README: all listed values are machine-learned estimates of what the stated method would give and should not be cited as calculations or measurements. Some random noise has been added.

[ML-r2SCAN] The interfacial dopant segregation energy for H at an interstitial site where Nb3Ga meets Si(111) (remark: an idealized interface) is -1.18 eV.
The ML-r2SCAN prediction for the bulk-to-interface segregation energy of Au at an interstitial site in the interfacial region of W/Si(110) (remark: an idealized interface) is about -2.5 eV.
With exchange and correlation described by ML-r2SCAN, the interfacial dopant segregation energy for Ge occupying one Si site in the interfacial region of CaGe/Si(001) (remark: an idealized interface) is -0.6 eV.
Evaluating the best-site segregation energy for Mg substituting for Si in the interfacial region of K (bcc)/Si(111) (remark: an idealized interface) with ML-r2SCAN gives -2.06 eV.
For reference, the ML-r2SCAN segregation energy (negative when the best interface site is more stable than a site inside the semiconductor) for a single Ti interstitial at the buried interface of Cu-covered Si(110) (remark: an idealized interface) is about -1.12 eV.
Going by ML-r2SCAN, the segregation energy (dopant energy at the best interface site minus that inside the semiconductor) for an interstitial Zn atom placed at the amorphous Ta0.6Si0.4O2.3-on-Si(001) interface (remark: an idealized interface; a learned potential made the glass) should be about -0.64 eV.
The dopant segregation energy (best interface site relative to the semiconductor interior, negative if the interface is preferred) obtained with ML-r2SCAN for substitutional Ga at the Si(110) face beneath a layer of CaGe (CrB type) (remark: an idealized interface) is -0.7 eV.
ML-r2SCAN puts the solute segregation energy (energy with the dopant at its preferred interface site less that with it in the semiconductor) for the Al_Si substitutional defect at the interface that Si(111) forms with NbPt2 (remark: an idealized interface) at -1.8 eV.
Turning to substitutional Be on the Ge site at the plane of contact between Mo3Si and Ge(110) (remark: an idealized interface), the ML-r2SCAN dopant segregation energy amounts to -1.15 eV.
Turning to one Sc atom in an interstitial position at the buried interface of Cu-covered Si(111) (remark: an idealized interface), the ML-r2SCAN segregation energy (final minus initial energy as the dopant leaves the semiconductor interior for the best interface site) amounts to about -0.4 eV.
According to ML-r2SCAN, the segregation energy for an interface between TiAl2 and Si(110) containing vanadium at an interstitial site (remark: an idealized interface) equals -2.6 eV.
Here the interface segregation energy (referenced to the dopant inside the semiconductor, negative if the best interface site attracts it) for substitutional Ge on the Si site at the plane of contact between Ni5Ga3 (relaxed from COD 1523251) and Si(111) (remark: an idealized interface) is given by ML-r2SCAN as -0.04 eV.
With ML-r2SCAN, the dopant segregation energy (best interface site relative to the semiconductor interior, negative if the interface is preferred) for a single As atom replacing Si at the buried interface of PdGa5 (relaxed from COD 1522867)-covered Si(001) (remark: an idealized interface) is -0.86 eV.
With exchange and correlation described by ML-r2SCAN, the dopant segregation energy (positive if the dopant prefers the semiconductor interior to every interface site) for one Pd atom in an interstitial position in the interfacial region of Y2Au/Si(001) (remark: an idealized interface) is -2.4 eV.
